Ho2S3 (Pnma) by ML-DFT (r2SCAN) → bulk modulus 89 GPa
Mg0.375Cd0.1875Zn0.4375O/In0.1875Al0.8125N on Cd0.1875Zn0.8125O(0001) by ML-HSE06+SOC (remark: this method failed a lab check) → electron barrier from the first layer into the second 0.63 eV